P6/mmm hafnium diboride (11-20)/Pmc2_1 AlGaN2(010) [wurtzite (10-10)] interface
functional: ML-r²SCAN+rVV10 with HSE06 band edges
remark: this method failed a lab check
electron barrier height: 1.59 eV

lanthanum monosilicide in contact with 4H-SiC(0001)
functional: ML-r2SCAN
interface energy E_int: 1.82 J m⁻²

perovskite PrScO3, oxygen vacancy (V_O)
functional: ML-HSE06
remark: further charges may be stable; 4f levels left out
(0/−) CTL above the VBM: 5.46 eV

Mg2BrCl3 [R-3m, No. 166], promethium dopant on a magnesium site (Pm_Mg)
functional: ML-HSE06
remark: further charges may be stable; 4f levels left out
(+/0) CTL above the VBM: 5.05 eV

F-43m gallium antimonide (110)/R-3m RbNdO2(0001) heterointerface, coincidence cell 2
functional: ML-r²SCAN+rVV10 with HSE06 band edges
remark: 4f levels left out
valence-band edge of the film above that of the substrate: 0.20 eV

(100)-oriented BaCa2LaMnFeNb2O12 surface [Cc, No. 9]
functional: ML-r2SCAN
surface energy: 1.08 J m⁻²

Sr2W3O8 [Cm]
functional: ML-r2SCAN
predicted band-gap energy: 1.24 eV

amorphous Al32.6Ti6.2O61.2
functional: ML-r²SCAN with HSE06's shift
remark: a learned potential made the glass; this method failed a lab check
predicted Tauc gap: 4.34 eV

Bi [R-3m, No. 166], dilute Mn impurity
functional: ML-r²SCAN+rVV10
ΔH_sol (elemental solute reference): 1.04 eV

amorphous Hf74Al13Zr11Si2 oxide
functional: ML-r2SCAN
remark: a learned potential made the glass
static dielectric constant: 18.1

amorphous GeSbSe (atomic ratio Ge:Sb:Se = 21:8:71)
functional: an ML model of a learned potential
density: 4.20 g cm⁻³

BaSn13 [Fm-3c]
functional: ML-r2SCAN
elastic shear modulus: 24.2 GPa